Learned estimates of DFT results for possibly hypothetical materials (not simulated directly):

Task: estimate the ML-r²SCAN result for TaMo7F48 (I4/m).
Answer: predicted energy band gap 0.00 eV

Q: What does ML-r²SCAN give for Lu5Ti9H2C4N5 (P2)?
A: The ΔEf is -1.22 eV atom⁻¹.

Q: What does ML-r²SCAN+rVV10 give for Fdd2 Sr3P4(100) on Ima2 Sr2In2O5(100) (remark: this method failed a lab check)?
A: The W_sep is 2.31 J m-2.

Task: estimate the ML-r²SCAN+U result for a neutral Na vacancy in Na3MnVCr2O9 (P1) (Na-rich).
Answer: formation energy 3.02 eV

Q: What does ML-r²SCAN give for V5Cr4Ir (P4/mmm)?
A: The modulus of rigidity (G) is 78 GPa.

Task: estimate the ML-r²SCAN result for Zr3Nb3CN5 (P4mm).
Answer: plasma frequency 6.24 eV

Task: estimate the ML-r²SCAN+rVV10 with HSE06 band edges result for Ti vacancy in K2CdTiSe4 (P1) (in the growth that favours it most) (remark: further charges may be stable).
Answer: formation energy with the Fermi level at midgap 1.41 eV

Q: What does ML-r²SCAN give for the (001) surface plane of Gd2Hf2O7 (gadolinium hafnate) (Pmm2)?
A: The valence band maximum below the vacuum level is 6.35 eV.

Task: estimate the ML-r²SCAN result for Ta2Ti9SiBi2As2 (P4/nmm).
Answer: B0 100 GPa

Q: What does ML-r²SCAN+rVV10 with HSE06 band edges give for S vacancy in In3Se4S (P1) (remark: further charges may be stable)?
A: The (0/1−) thermodynamic transition level above the valence band edge is 1.34 eV.

Q: What does ML-r²SCAN give for V4TaN5(0001) surface (R-3m)?
A: The surface energy is 2.71 J m-2.

Task: estimate the ML-r²SCAN with hybrid band edges result for an a-Ac0.6Al0.4O1.09N0.27/4H-SiC stack (remark: a learned potential made the glass; this method failed a lab check).
Answer: electron tunneling barrier 0.23 eV

Task: estimate the ML-r²SCAN result for Mn3Co on amorphous HfO2 (remark: a learned potential made the glass; this method failed a lab check).
Answer: effective work function 4.12 eV

Q: What does ML-HSE06 give for HgSc2F6 (Fd-3m)?
A: The predicted energy band gap is 4.18 eV.

Q: What does ML-r²SCANh give for Zn2TiO4 (P4322) (remark: without LO-TO splitting)?
A: The highest-frequency Γ mode without LO–TO splitting is 720 cm-1.

Q: What does ML-r²SCAN give for LaSb on amorphous HfO2 (remark: a learned potential made the glass; this method failed a lab check)?
A: The effective work function is 3.37 eV.